Properties predicted by machine learning for real and hypothetical materials (not simulated directly).

We ran ML-r2SCAN+rVV10 with HSE06 band edges on P-3m1 Ho2O2Se(0001) on R-3m RbLaO2(10-14) (remark: 4f levels left out) and found that its valence band offset ΔE_v (positive if lower in RbLaO₂) is 1.83 eV. When RbCl(100) deposited on MgB₇(010) is calculated with ML-r2SCAN+rVV10 with HSE06 band edges, the valence band offset ΔE_v (positive if lower in MgB₇) is -3.97 eV.